# Surrogate-model predictions for known or invented materials (not first-principles results)

1. B<sub>4</sub>S<sub>6</sub> [P2<sub>1</sub>/c]: ML-r2SCAN+rVV10 predicted energy band gap 2.61 eV
2. Ca<sub>4</sub>Bi<sub>2</sub>O<sub>9</sub> [P2<sub>1</sub>/c]: ML-r2SCAN predicted energy band gap 1.73 eV
3. Nb<sub>2</sub>SnB<sub>3</sub> [Immm]: ML-r2SCAN predicted energy band gap 0.00 eV
4. WCu<sub>4</sub>Ir<sub>2</sub>Pt<sub>2</sub> [C2/m]: ML-r2SCAN predicted energy band gap 0.00 eV
5. Hf3TiSi2C2 [P3m1]: ML-r2SCAN predicted energy band gap 0.00 eV
6. CdIn<sub>4</sub>Sb<sub>4</sub>S [I-4]: ML-r2SCAN+rVV10 predicted energy band gap 0.09 eV
7. CdIn<sub>2</sub>SiSb<sub>4</sub> [R-3]: ML-r2SCAN+rVV10 predicted energy band gap 0.32 eV
8. Zr3Al2SiC5 [Cmmm]: ML-r2SCAN+rVV10 predicted energy band gap 0.00 eV
9. Sn<sub>4</sub>Sb<sub>2</sub>O<sub>3</sub>F<sub>8</sub> [P2<sub>1</sub>2<sub>1</sub>2<sub>1</sub>]: ML-r2SCAN predicted energy band gap 3.32 eV
10. Ti<sub>3</sub>Al<sub>2</sub>S<sub>9</sub> [P1]: ML-r2SCAN predicted energy band gap 0.53 eV
11. SrGeAs [P2<sub>1</sub>/c]: ML-r2SCAN+rVV10 predicted energy band gap 0.00 eV
12. Y<sub>2</sub>In<sub>3</sub> [Fdd2]: ML-r2SCAN predicted energy band gap 0.00 eV
13. Mg<sub>2</sub>GeTe<sub>4</sub>As<sub>2</sub>I<sub>2</sub>Br<sub>2</sub> [R-3m]: ML-r2SCAN predicted energy band gap 0.92 eV
14. Zn<sub>2</sub>Cu<sub>2</sub>Si<sub>4</sub>Pd<sub>2</sub>Rh [P3m1]: ML-r2SCAN predicted energy band gap 0.00 eV
15. Ti<sub>2</sub>HfO [P2<sub>1</sub>/m]: ML-r2SCAN predicted energy band gap 0.00 eV
16. Ca<sub>14</sub>Si<sub>7</sub>Ge [R3]: ML-r2SCAN predicted energy band gap 0.54 eV
17. Rb<sub>2</sub>MoF<sub>5</sub> [P2<sub>1</sub>2<sub>1</sub>2<sub>1</sub>]: ML-r2SCAN+U predicted energy band gap 4.33 eV
18. RhCuBi<sub>6</sub> [R-3]: ML-r2SCAN+rVV10 predicted energy band gap 0.00 eV
19. SrTa<sub>8</sub>O<sub>14</sub> [Pbam]: ML-r2SCAN predicted energy band gap 0.42 eV
20. TiCd<sub>3</sub> [P-6m2]: ML-r2SCAN+rVV10 predicted energy band gap 0.00 eV
21. Sr<sub>2</sub>Ga<sub>2</sub>CuSb<sub>2</sub>Au<sub>3</sub> [Pm]: ML-r2SCAN predicted energy band gap 0.00 eV
22. LaYSe<sub>2</sub> [Pmm2]: ML-r2SCAN+rVV10 predicted energy band gap 0.00 eV
23. Sc3IrO6 [R-3]: ML-r2SCAN predicted energy band gap 2.50 eV
24. HgBe<sub>4</sub>TeSe<sub>3</sub> [R3m]: ML-r2SCAN predicted energy band gap 0.71 eV